Surrogate-model predictions

Q: What does ML-estimated r²SCAN+rVV10 give for cubic LaRh₂(111)/trigonal Tm₂O₂S(0001) (remark: this method failed a lab check: work of separation)?
A: The interfacial work of separation is 1.58 J/m2.

Q: What does ML-estimated r²SCAN+rVV10 give for cubic LuPd(110)/cubic Ge(100) (remark: this method failed a lab check: work of separation)?
A: The interfacial work of separation is 2.1 J/m2.

Q: What does ML-estimated r²SCAN+rVV10 give for hexagonal LaSeF(0001)/cubic Ge(111)?
A: The interfacial work of separation is 0.91 J/m2.

Q: What does ML-estimated r²SCAN+rVV10 give for cubic CdTe(110)/SiC(110) [F-43m]?
A: The interfacial work of separation is 0.96 J/m2.